Machine-learning estimates, not calculations

Formula, Method, Remark, Result
TmMg(110) on a Ta2C(01-11) substrate, surrogate r2SCAN+rVV10, -, work of interfacial separation 2.86 J/m2
PdAs2(100) on a Tm(10-11) substrate, surrogate r2SCAN+rVV10, -, work of interfacial separation 3.35 J/m2
TbZn(110) on a TiO2(101) (P4_2/mnm) substrate, surrogate r2SCAN+rVV10, this method failed a lab check: work of separation, work of interfacial separation 2.32 J/m2
I41md NbAs(103) on Ia-3 Y2O3(110), surrogate r2SCAN+rVV10, this method failed a lab check: work of separation, work of interfacial separation 1.27 J/m2
NiMnSb(110) on a Na2HgO2(110) substrate, surrogate r2SCAN+rVV10, this method failed a lab check: work of separation, work of interfacial separation 1.73 J/m2
CdF2(110) on a Zr3GeO8(001) substrate, surrogate r2SCAN+rVV10, -, work of interfacial separation 1.03 J/m2
CoAl(110) on a SiO2(100) (P4_12_12) substrate, surrogate r2SCAN+rVV10, this method failed a lab check: work of separation, work of interfacial separation 2.53 J/m2
Sb(0001) on a Sn(100) substrate, surrogate r2SCAN+rVV10, -, work of interfacial separation 0.51 J/m2
RuB2(110) on a ScF3(110) substrate, surrogate r2SCAN+rVV10, this method failed a lab check: work of separation, work of interfacial separation 0.98 J/m2
fcc Co(110) on a monoclinic MoO2(100) substrate, surrogate r2SCAN+rVV10, -, work of interfacial separation 2.14 J/m2
P6/mmm SrAg5(10-10) on Cmcm SnSe(111), surrogate r2SCAN+rVV10, this method failed a lab check: work of separation, work of interfacial separation 1.26 J/m2
Ti(0001) coating on X2 oxyorthosilicate-type Y2SiO5(−111), surrogate r2SCAN+rVV10, this method failed a lab check: a work of adhesion's change between two substrates, work of separation (WoS) 1.98 J/m2